Estimated by a model fitted to DFT

We ran estimated r2SCAN+rVV10 on cubic CaO(100) with a hcp Tl(10-10) overlayer (remark: this method failed a lab check: work of separation) and found that its work per unit area to separate the interface into two free surfaces is 0.47 J/m². We ran estimated r2SCAN+rVV10 on Ni2Si(100) (Co2Si structure) with a Hf(0001) overlayer (remark: this method has passed no lab check, and failed one on pairs that react) and found that its reversible work per unit area to separate the interface into two free surfaces is 4.28 J/m². We ran estimated r2SCAN+rVV10 on trigonal SrMg2Sb2(0001) with a cubic MgAg(110) overlayer (remark: this method failed a lab check: work of separation) and found that its work per unit area to separate the interface into two free surfaces is 0.95 J/m². We ran estimated r2SCAN+rVV10 on ε-Cu15Si4(100) with a cubic VN(100) overlayer and found that its work per unit area to separate the interface into two free surfaces is 1.93 J/m². When cubic BaSnO3(110) with a pyrochlore Bi2Ru2O7(110) overlayer is calculated with estimated r2SCAN+rVV10 (remark: this method failed a lab check: work of separation), the work per unit area to separate the interface into two free surfaces is 2.13 J/m². We ran estimated r2SCAN+rVV10 on tetragonal Nb5Se4(100) with a fcc Ni(110) overlayer and found that its work per unit area to separate the interface into two free surfaces is 1.78 J/m². When antifluorite Na2O(111) with an orthorhombic HfTe5(010) overlayer is calculated with estimated r2SCAN+rVV10 (remark: this method failed a lab check: work of separation), the work per unit area to separate the interface into two free surfaces is 0.28 J/m². When hexagonal Nb5N6(10-12) with a monoclinic TaAs2(20-1) overlayer is calculated with estimated r2SCAN+rVV10, the work per unit area to separate the interface into two free surfaces is 1.76 J/m². When rhombohedral RbLuSe2(11-20) with a hexagonal WS2(0001) overlayer is calculated with estimated r2SCAN+rVV10, the work per unit area to separate the interface into two free surfaces is 0.29 J/m². We ran estimated r2SCAN+rVV10 on P63mc CdSe(11-20) on Pna21 MgSiN2(010) and found that its work per unit area to separate the interface into two free surfaces is 0.94 J/m². We ran estimated r2SCAN+rVV10 on cubic GeTe(100) with a cubic Mg3NF3(100) overlayer and found that its work per unit area to separate the interface into two free surfaces is 0.83 J/m². When hexagonal Re(10-10) with a B2 TiRe(110) overlayer is calculated with estimated r2SCAN+rVV10, the work per unit area to separate the interface into two free surfaces is 5.89 J/m².